Br₃Cs₂K (space group P-3m1, trigonal)
functional: ML-r²SCAN+rVV10 shifted to the HSE06 gap
predicted onset above band gap: 0.043 eV

H₃RbYb (space group Pnma, orthorhombic)
functional: ML-r²SCAN shifted to the HSE06 gap + spin-orbit coupling
predicted onset above band gap: 0.055 eV

CuSe2Cl (space group P21/c)
functional: ML-r²SCAN+rVV10 shifted to the HSE06 gap
predicted onset above band gap: 0.145 eV

CdCl₆CsTl₂ (space group P-1, triclinic)
functional: ML-r²SCAN+U+rVV10 shifted to the HSE06 gap
predicted onset above band gap: 0.103 eV

C₈H₁₄MgI₄O₈ (space group P2₁/c, monoclinic)
functional: ML-r²SCAN+rVV10 shifted to the HSE06 gap
predicted onset above band gap: 0.064 eV

F₉Hg₃Rh (space group Cc, monoclinic)
functional: ML-r²SCAN shifted to the HSE06 gap
predicted onset above band gap: 0.330 eV

CdO₆Sr₂U (space group Fm-3m, cubic)
functional: ML-r²SCAN shifted to the HSE06 gap
predicted onset above band gap: 0.685 eV

BaCuLaTe₃ (space group Cmcm, orthorhombic)
functional: ML-r²SCAN+rVV10 shifted to the HSE06 gap
predicted onset above band gap: 0.677 eV